Estimates, from a fitted model

# ML-estimated tensile modulus [GPa]; ML-estimated formation enthalpy [eV/atom]; ML-estimated mean atomic volume [Å³]; ML-estimated shear modulus [GPa]
Hf0.19Zr0.81O2 | 250 -3.83 11.47 95
Ni2Sn1.18Ti1.82 | 170 -0.51 15.15 61
Ti0.3Al0.7N | 410 -1.61 9.48 162
Nb3AlRh | 190 -0.39 16.61 70
CdTiNi2Ge2 | 160 -0.43 15.04 61
Nb0.09Zr0.91B2 | 508 -1.04 10.17 227
Ti0.66V0.34C | 480 -0.84 9.93 200
TiV2P4Pb4O21 | 90 -2.31 13.40 34.0
CeTe6 (Pm-3m, no. 221) | 43 -0.61 33.0 16.6
Cd(AlC)2 | 210 -0.04 12.42 85
SnB2 | 220 0.10 12.39 91
Fe2SB4 | 320 -0.40 8.85 135
MnZnSb (F-43m, no. 216) | 67 -0.17 20.1 25.3
Zr0.9Hf0.1C0.97 | 400 -1.07 13.19 170
V6Zn7 | 150 -0.08 14.15 57
TaAu3 | 160 -0.08 16.83 57